1. Ba7ZnPd8Rh16O40 in Pmna, neutral O vacancy, O-rich: ML-r2SCAN meta-GGA formation energy 2.45 eV